Approximate values: calculated results with some random noise added.

Applied to W Σ3(111) GB + F (interstitial, site 1), approximate r2SCAN (VASP, on a learned potential's structure, coarse mesh) gives the segregation energy per defect as about -2.3 eV.
The approximate LDA (Quantum ESPRESSO, on a learned potential's structure, mesh ang: 45) segregation energy per defect for the H-decorated Σ11(113) Rh GB (interstitial positions 1 and 2 occupied) is -0.49 eV.
As for a Σ5(310) grain boundary in Cu with C in hole 1, the segregation energy per defect with approximate LDA (VASP, on a learned potential's structure) comes out at -0.91 eV.
The table lists the approximate r2SCAN (Ansatz, on a learned potential's structure, coarse mesh) segregation energy per defect for the Σ3(112) GB in Mo with interstitial C at site 2 in a 3× supercell as -1.21 eV.
The approximate r2SCAN (Ansatz, on a learned potential's structure, mesh ang: 31.5) functional places the segregation energy per defect for a Σ17(410) grain boundary in Cu with O for its roomy atom at -0.4 eV.
We consider a (20-23) grain boundary in Ru, second form, with O in hole 1 and O in hole 2 and O in hole 3, for which the approximate r²SCAN segregation energy per defect is about -2.30 eV.
Density functional theory with approximate r2SCAN (VASP, on a learned potential's structure, coarse mesh) puts the segregation energy per defect for the Cu Σ5(100) twist GB containing two vacancies (one at the expanded site, one at the compressed site) at -0.75 eV.
We consider the second configuration of the Cu Σ19(116) GB with interstitial O at site 1, for which the approximate r2SCAN (Ansatz, relaxing) segregation energy per defect is -1.22 eV.
Estimated segregation energy per defect for a Σ13(510) boundary in copper with carbon occupying interstice 1, the host atom at the loose site replaced by oxygen and the one at the tight site removed (approximate r2SCAN (Ansatz, on a learned potential's structure, coarse mesh)): -0.60 eV.
If approximate r²SCAN is used for a Σ5(210) grain boundary in Cu with S in hole 1, in a 5-fold cell, the resulting segregation energy per defect is -0.7 eV.
With the approximate HSE06 (VASP, on a learned potential's structure, coarse mesh) functional, the segregation energy per defect for a Σ5(210) GB in Cu with S substituted at the compressed site (2× supercell) works out to about -0.8 eV.
Using approximate r2SCAN (VASP, on a learned potential's structure, mesh ang: 48), we find that the segregation energy per defect for a Σ17(223) grain boundary in Cu with substitutional S at the loose site is about -0.3 eV.
With the approximate r²SCAN functional, the segregation energy per defect for a Σ3 twist (110) grain boundary in Cu with O in hole 1 works out to about -0.3 eV.
Applied to a Σ11(113) grain boundary in Rh with Si for its roomy atom, approximate LDA (VASP, on a learned potential's structure, mesh ang: 32) gives the segregation energy per defect as about -0.41 eV.
